Within ML-DFT-r2SCAN, a-HfO₂-ZnO-BaO-Ta₂O₅ (molar ratio 41.7:38.5:15.6:4.2) (remark: a learned potential made the glass) is found to have a low-frequency dielectric constant of 16.4.